Surrogate-model predictions

ML-estimated DFT-HSE06 predicts that F on O's site next to interstitial Cr in rutile GeO2 (P42/mnm) has a pair binding energy (Fermi energy at the conduction band edge, isolated defects minus complex) of 0.43 eV. estimated DFT-HSE06 predicts that the vacancy–Mn complex (V_{O}–Mn_{i}) in cuprite copper(I) oxide has a pair binding energy (V_{O}^0 + Mn_{i}^+ ⇌ (V_{O}-Mn_{i})^+, isolated defects minus complex) of 0.63 eV. ML-DFT-HSE06 gives the Sn–vacancy complex (Sn_{Al}–V_{Al}) in theta-aluminum oxide a pair binding energy (Sn_{Al}^+ + V_{Al}^0 ⇌ (Sn_{Al}-V_{Al})^+, isolated defects minus complex) of 0.19 eV. ML-estimated DFT-HSE06 gives Sn on In's site next to Ti on Ga's site in InGaZnO4 (P2/m) (an ordered alloy) a pair binding energy (Fermi energy at the valence band edge, isolated defects minus complex) of -0.28 eV.